## B2 TiRe(111) deposited on cubic CoCr2O4(111)
ML-r²SCAN+rVV10 results
remark: this method failed a lab check
work of separation W_sep: 3.07 J/m^2

## I4/mmm WSi2(101) on F-43m BAs(110)
ML-r²SCAN+rVV10 results
remark: this method failed a lab check
work of separation W_sep: 1.97 J/m^2

## tetragonal MoO2(101) deposited on hexagonal BeO(10-10)
ML-r²SCAN+rVV10 results
remark: this method failed a lab check
work of separation W_sep: 1.44 J/m^2

## orthorhombic Co2Si(100) deposited on cubic ZnS(111)A
ML-r²SCAN+rVV10 results
remark: this method failed a lab check
work of separation W_sep: 2.34 J/m^2

## 413 MAX phase AlTi4N3(0001) deposited on orthorhombic LaGaO3(100)
ML-r²SCAN+rVV10 results
remark: this method failed a lab check
work of separation W_sep: 3.25 J/m^2

## tetragonal MgH2(101) deposited on spinel Ag2MoO4(110)
ML-r²SCAN+rVV10 results
remark: this method failed a lab check
work of separation W_sep: 1.31 J/m^2

## hexagonal Cr2AlC(0001) deposited on orthorhombic AlTaO4(001), lattice match 3
ML-r²SCAN+rVV10 results
remark: this method failed a lab check
work of separation W_sep: 2.29 J/m^2

## orthorhombic LaRh(010) deposited on orthorhombic Rb2Se3(010)
ML-r²SCAN+rVV10 results
remark: this method failed a lab check
work of separation W_sep: 1.33 J/m^2